Surrogate-model predictions

Calculations on L12 TmIn3(100) on an orthorhombic RuB2(001) substrate with ML-predicted r²SCAN+rVV10 yield a work of interfacial separation of 3.2 J m-2. With ML-predicted r²SCAN+rVV10, we obtain for R-3c Zr3O(10-11) on Pm-3m TlCl(100) (remark: this method failed a lab check: work of separation) a work of interfacial separation of 1.6 J m-2.